Estimates, from a fitted model

# ML-estimated energy gap [electron volts]; ML-estimated thermal conductivity k [W m⁻¹ K⁻¹]; ML-estimated point of fusion [K]
Sm<sub>2</sub>MnMg<sub>0.03</sub>Zn<sub>0.97</sub>O<sub>6</sub> = 2.17 2.16 1830
AgCrPbSe3 = 0.52 0.482 1113
Ba4Se7 = 1.84 1.00 1283
Cu3Fe2Se5.88Cr0.12O18 = 2.58 2.31 911
C3H17.4Na0.6N3Bi2I9 = 1.40 0.87 543
B<sub>0.06</sub>Al<sub>0.94</sub>P<sub>3</sub>H<sub>2</sub>O<sub>10</sub> = 8.08 2.44 875
Na<sub>3</sub>Sb<sub>0.9</sub>As<sub>0.1</sub> = 1.06 1.56 1110
SrV<sub>1.8</sub>Te<sub>0.2</sub>SeO<sub>8</sub> = 2.48 1.48 1130
CsPdAlF<sub>6</sub> = 3.13 1.92 1053
Fd-3m Fe0.06Cu1.94MoO4 = 2.17 1.54 1107
Cs<sub>0.96</sub>Rb<sub>0.04</sub>InTe<sub>2</sub> = 2.07 0.62 994
K<sub>2</sub>TiAg<sub>2</sub>S<sub>4</sub> = 2.29 0.83 1163
Cu<sub>0.8369</sub>Na<sub>0.0441</sub>Ga<sub>5.544</sub>Se<sub>7.575</sub> = 1.93 2.36 1259
KInSiTe<sub>4</sub> = 1.59 0.74 884
P4<sub>2</sub>/mnm Ti<sub>0.9</sub>Y<sub>0.1</sub>O<sub>2</sub> = 3.16 3.58 1991
InAgH6S5 = 2.86 0.95 593
ScCu(PSe<sub>3</sub>)<sub>2</sub> = 1.52 3.29 1060
Fe<sub>0.75</sub>Sn<sub>0.25</sub>S = 0.71 2.19 1301
Tm2Te3 = 1.09 1.53 1809
Cs<sub>2</sub>NiGe<sub>3</sub>Te<sub>8</sub> = 0.56 0.475 825
SrRuIO<sub>2</sub> = 1.26 1.71 1389
Sr<sub>3</sub>Gd<sub>2</sub>(PO<sub>4</sub>)<sub>4</sub> = 6.72 2.09 1705
CdGeN<sub>2</sub> = 2.24 21.0 1604
BiSBr<sub>0.91</sub>Cl<sub>0.09</sub> = 1.90 0.73 778
RbMgAlO<sub>3</sub> = 6.08 2.89 1784
Li<sub>2</sub>Pt<sub>0.9</sub>Pb<sub>0.1</sub>Br<sub>6</sub> = 1.49 0.86 642
Ti<sub>3</sub>N<sub>3.75</sub>O<sub>1.25</sub> = 1.44 6.9 1940
Zn(BS<sub>2</sub>)<sub>2</sub> = 3.56 7.3 1263
In<sub>0.2</sub>Ga<sub>0.8</sub>P = 2.24 20.0 1479
Imma LiAl<sub>0.2</sub>B<sub>14</sub>Ni<sub>0.8</sub> = 1.57 20.9 2012
KTi1.8Hf0.2N3 = 1.55 5.3 1793
Tl<sub>3</sub>B<sub>6</sub>ClO<sub>10</sub> = 4.32 1.41 1006